Tl in Ru at 900 K / ML-r²SCAN / free energy of segregation to grain boundaries -0.94 eV